# Output of a DFT surrogate for possibly hypothetical materials

ML Bi$_2$Te$_3$/In(101) | ML-r2SCAN+rVV10 with HSE06 band edges (remark: this method failed a lab check) | n-type Schottky barrier: -0.78 eV
tetragonal SrCaS$_2$ in P4/mmm, #123 | ML-HSE06 | estimated electronic band gap: 3.45 eV
orthorhombic Ca$_{14}$YMg in Amm2, #38 | ML-r2SCAN | formation energy: 0.04 eV atom⁻¹
(Y,Mg)O$_x$-inserted amorphous SiO$_2$/HfO$_2$ (inserted cations: 75% Y, 25% Mg) | ML-r2SCAN (remark: a learned potential made the glass; this method failed a lab check; the HfO2 is largely crystalline) | V$_{th}$ shift: -0.390 V